Compound & Symmetry & System & Theory & Remark & Result \\
\hline
GeTiO₄ & #2 & neutral vacancy on the Ti sublattice (V_Ti), Ti-rich & ML-r2SCAN meta-GGA & - & formation energy 14.59 eV \\
Cr₂In₉ & #191 & - & ML-r2SCAN+rVV10 & - & shear modulus 25.3 GPa \\
TaSi₂(101̄0) [P6₄22]/Ag₃PS₄(110) [Pmn2₁] interface & - & - & ML-r2SCAN+rVV10 with HSE06 band edges & this method failed a lab check & electron barrier 1.16 eV \\
melt-quenched amorphous 63.1ZnO·19In₂O₃·17.9SnO₂ & - & - & ML-r2SCAN+rVV10 & a learned potential made the glass & density 6.30 g/cm³ \\
NiGa on InAlP2(110) & - & - & ML-r2SCAN meta-GGA & - & interface energy 0.88 J/m² \\
Li₃Pt₇Si₂ & #187 & (0001) slab & ML-r2SCAN meta-GGA & - & surface energy 1.26 J/m2 \\
V₄SnGeN₂ & #63 & - & ML-r2SCAN meta-GGA & - & predicted band gap 0.00 eV \\
amorphous Sb75Ge8Te17 & - & - & ML-r2SCAN+rVV10 & a learned potential made the glass & density 6.06 g/cm³ \\
K₂HgSiS₄ & #70 & (012) slab & ML-r2SCAN meta-GGA & - & surface energy 0.19 J/m2 \\
crystalline Co3Mg on amorphous HfSiO4 with 4.5 O/nm² between them & - & - & ML-r2SCAN meta-GGA & a learned potential made the glass; this method failed a lab check & effective work function 4.42 eV \\
Cu₂AsPt₆O₁₃ & #12 & neutral vacancy on the O sublattice (V_O), O-rich & ML-r2SCAN meta-GGA & - & formation energy 2.10 eV \\
melt-quenched amorphous Ga₀.₄₈B₀.₃₆Y₀.₁₆O₁.₁₄₇N₀.₂₃₅ & - & - & ML-r2SCAN+rVV10 & a learned potential made the glass & Young's modulus 95 GPa \\